Surrogate-model predictions

Fm-3m Co2MnSi(111) on Pm-3m HoTl(111) was studied in ML-r2SCAN+rVV10, where its work per unit area to separate the interface into two free surfaces equals 3.41 J/m2.

the rhombohedral Ti5Al2C3(0001)/hexagonal zirconium diboride (10-11) interface was studied in ML-r2SCAN+rVV10, where its work per unit area to separate the interface into two free surfaces equals 3.87 J/m2.

the cubic germanium(110)/monoclinic Sb2AsS2(20-1) interface was studied in ML-r2SCAN+rVV10, where its work per unit area to separate the interface into two free surfaces equals 0.62 J/m2.

Within ML-r2SCAN+rVV10, the cubic titanium carbide (100)/cubic cesium hydride (110) interface (remark: this method failed a lab check: work of separation) is found to have a work per unit area to separate the interface into two free surfaces of 0.44 J/m2.

R-3m GeSb2Te4(0001) on P-3m1 CaO2H2(0001) was studied in ML-r2SCAN+rVV10, where its work per unit area to separate the interface into two free surfaces equals 0.22 J/m2.

CuAu(101)/MnP-structured nickel germanide (210) was studied in ML-r2SCAN+rVV10 (remark: this method has passed no lab check, and failed one on pairs that react), where its reversible work per unit area to separate the interface into two free surfaces equals 2.21 J/m2.

Cmcm NiB(010) on I41/amd Mo2N(001) was studied in ML-r2SCAN+rVV10, where its work per unit area to separate the interface into two free surfaces equals 4.07 J/m2.

the tetragonal terbium oxytelluride (103)/tetragonal InGaAs2(100) [zincblende (110)] interface was studied in ML-r2SCAN+rVV10, where its work per unit area to separate the interface into two free surfaces equals 0.64 J/m2.